ML estimates (not first-principles results):

ErLiS$_{2}$ [R-3m, No. 166], lithium self-interstitial / ML-DD-RSH-CAM (remark: further charges may be stable; 4f levels left out) / ε(0/1+) − E$_{v}$ 3.44 eV
CoCsTe$_{2}$ [I-4m2, No. 119] / ML-DFT-r2SCAN / rigidity modulus 14.3 GPa
Fm-3m Rh2P(111) on P21/c La2Si2O7(011) / ML-r2SCAN+rVV10 with HSE06 band edges (remark: this method failed a lab check) / n-type Schottky barrier 4.16 eV
Si(001)/Ni$_{2}$In$_{3}$ interface / ML-r2SCAN with HSE06 band edges (remark: this method failed a lab check) / n-type Schottky barrier 0.56 eV
Zr3Si2 on 4H-SiC(0001) / ML-r2SCAN with HSE06 band edges (remark: this method failed a lab check) / n-type Schottky barrier 0.97 eV
YLaBa$_{2}$S$_{4}$ [P2/m, No. 10], (100) slab / ML-DFT-r2SCAN / work function 1.90 eV
a-BiON (43.8 at.% Bi, 37.1 at.% O and 19.1 at.% N) / ML-r2SCAN+rVV10 (remark: a learned potential made the glass) / mass per unit volume 8.02 g/cc
PtBa$_{8}$N$_{2}$ [C2/m, No. 12], (10-1) slab / ML-DFT-PBEsol / work function 2.36 eV
Pd(001)/MnP-structured PdSi(111) / ML-r2SCAN+rVV10 (remark: this method failed a lab check) / reversible work per unit area to separate the interface into two free surfaces 4.01 J/m2
W$_{3}$MoIn$_{3}$LaO$_{16}$ [P-1, No. 2], absolute temperature 300 K / ML-r2SCAN+U / lattice thermal conductivity without isotope scattering 2.94 W m-1 K-1
junction between Ge$_{0.375}$Si$_{0.625}$ and Ge$_{0.46875}$Si$_{0.53125}$ (substrate: GaAs(001)) / ML-HSE06 + spin-orbit coupling (remark: this method failed a lab check) / barrier height for holes going from Si$_{0.625}$Ge$_{0.375}$ to Si$_{0.53125}$Ge$_{0.46875}$ -0.04 eV
Na in Ti at 400 K / ML-DFT-r2SCAN / ΔG$_{seg}$ (bulk → GB) -0.30 eV
CrCa$_{3}$N$_{3}$ [Cmcm, No. 63] / ML-DFT-r2SCAN / low-frequency dielectric constant 17.3
Nb$_{8}$Sn$_{7}$CaO$_{28}$ [C2, No. 5], absolute temperature 300 K / ML-r2SCAN+U / lattice thermal conductivity without isotope scattering 1.10 W m-1 K-1
HfTe$_{3}$O$_{8}$ [Ia-3, No. 206], hafnium-on-tellurium antisite defect / ML-r2SCAN with HSE06 band edges (remark: further charges may be stable) / ε(1-/0) − E$_{v}$ 3.69 eV
La$_{5}$NaGeTe$_{4}$S [Pm-3m, No. 221], (111) slab / ML-DFT-r2SCAN / γ$_{surf}$ 0.68 J/m2
La3CoBi [I4/mcm], (110) surface / ML-r2SCAN+rVV10 / work function 2.81 eV
IrRhNbV [C2/m, No. 12] / ML-DFT-r2SCAN / estimated band gap 0.00 eV
orthorhombic YGe(001)/rhombohedral MgCN$_{2}$(01-12) junction / ML-r2SCAN+rVV10 (remark: this method failed a lab check) / work per unit area to separate the interface into two free surfaces 0.68 J/m2
junction between Sr$_{0.5}$Ba$_{0.5}$HfO$_{3}$ and LaY$_{0.5}$Ga$_{0.5}$O$_{3}$ (substrate: BaSn$_{0.5}$Ti$_{0.5}$O$_{3}$(001)) / an ML model of a dielectric-dependent hybrid + spin-orbit coupling (remark: this method failed a lab check) / barrier height for electrons going from Ba$_{0.5}$Sr$_{0.5}$HfO$_{3}$ to LaGa$_{0.5}$Y$_{0.5}$O$_{3}$ 1.10 eV
Al$_{3}$RhSm$_{2}$ [P6$_{3}$/mmc, No. 194] / ML-DFT-r2SCAN / room-temperature resistivity 61 μΩ cm
VBaKSe$_{4}$ [Pnma, No. 62], (001) slab / ML-r2SCAN+rVV10 / IP 4.60 eV
Sr7CaSc4Tl4O20 [Ima2], at 300 K / ML-DFT-r2SCAN / lattice thermal conductivity without isotope scattering 1.61 W m-1 K-1
Ba2Lu4TeS7 [P-1], at 300 K / ML-DFT-r2SCAN / lattice thermal conductivity without isotope scattering 2.38 W m-1 K-1